Rough figures, taken from calculations and perturbed at random

Task: estimate the approximate HSE06 result for an interstitial H atom and the O monovacancy side by side in baddeleyite (ZrO2).
Answer: location of ε(-1/-2) above the valence band edge 4.84 eV

Task: estimate the approximate HSE06 result for the nearest-neighbour pair of one Si atom in place of a host Hf atom and the F-on-O substitution in Hf0.5Zr0.5O2 in hafnia's polar orthorhombic form, with Hf and Zr in alternate (001) planes (remark: some electrons of F_O–Si_Hf(-2) may be the host's own).
Answer: position of the -1/-2 level above the VBM 5.15 eV

Q: What does approximate HSE06 give for an interstitial H atom with H at an interstitial site as its nearest neighbour in ZrSiO4 [I41/amd]?
A: The thermodynamic +2/0 level above the valence band is 3.48 eV.

Task: estimate the approximate HSE06 result for a vacant O site beside an O vacancy in MgO [Fm-3m].
Answer: ε(+2/+1) − E_V 3.18 eV

Task: estimate the approximate HSE06 result for a complex of the C-on-Si substitution and Cu at an interstitial site at nearest-neighbour separation in α-quartz SiO2 (remark: the host may rearrange around C_Si–Cu_i(-1); C_Si–Cu_i(-2) can rearrange into a lower defect; the host may rearrange around C_Si–Cu_i(-2); some electrons of C_Si–Cu_i(-2) may be the host's own; C_Si–Cu_i can rearrange into a lower defect).
Answer: ε(-1/-2) referenced to the valence band edge 7.69 eV

Task: estimate the approximate HSE06 result for a V_N vacancy paired with interstitial H in orthorhombic Si2N2O (remark: v_N–H_i(+4) may not be converged; v_N–H_i can rearrange into a lower defect; at or just beyond a band edge in HSE06).
Answer: energy of the +4/+2 transition above the valence band top -0.68 eV

Q: What does approximate HSE06 give for the F_O-Li_Be pair in wurtzite BeO [P63mc]?
A: The thermodynamic charge transition level (0/-2) from the valence band is 8.72 eV.

Q: What does approximate HSE06 give for nitrogen replacing a germanium atom paired with tin in place of one germanium atom in diamond-cubic Ge [Fd-3m]?
A: The (0/-1) level measured from the valence band maximum is 0.55 eV.

Q: What does approximate HSE06 give for Ca at an In site in bixbyite In2O3?
A: The transition level above valence band (0/-1) is 0.59 eV.

Q: What does approximate HSE06 give for B on Si's site next to a vacancy of Si in beta-SiC (remark: B_Si–v_Si(0) can rearrange into a lower defect; B_Si–v_Si can rearrange into a lower defect)?
A: The E(0/-1) − E_VBM is 1.43 eV.

Q: What does approximate HSE06 give for zinc replacing a gallium atom paired with a gallium vacancy in wurtzite GaN [P63mc] (remark: Zn_Ga–v_Ga(0) can rearrange into a lower defect; the host may rearrange around Zn_Ga–v_Ga(0); Zn_Ga–v_Ga can rearrange into a lower defect)?
A: The transition level above valence band (0/-1) is 1.28 eV.

Q: What does approximate HSE06 give for the first-neighbour pair formed by La occupying one Al site and an interstitial Cu atom in α-Al2O3 [R-3c] (remark: La_Al–Cu_i(+2) is lower with its parts further apart)?
A: The thermodynamic charge transition level (+2/+1) from the valence band is 3.06 eV.

Task: estimate the approximate HSE06 result for Mg on In's site next to Zn on In's site in cubic InP [F-43m].
Answer: ε(0/-2) referenced to the valence band edge 0.27 eV

Task: estimate the approximate HSE06 result for the Ti_Hf-Y_Hf complex in monoclinic HfO2.
Answer: transition level above valence band (-1/-2) 4.17 eV

Q: What does approximate HSE06 give for the Be_Ga-C_O pair in beta-Ga2O3 [C2/m]?
A: The +3/+1 charge-state transition energy above the VBM is 3.46 eV.